Estimated by a model fitted to DFT

crystal & theory & interfacial work of separation [J m⁻²] \\
\hline
I222 Ag2BaSnS4(001) on R-3m RbLaS2(0001) & surrogate r2SCAN+rVV10 & 0.24 \\